According to ML-DFT (r2SCAN), Ta11Ge4 in P42/mnm has a ΔHf of -0.3 eV/atom.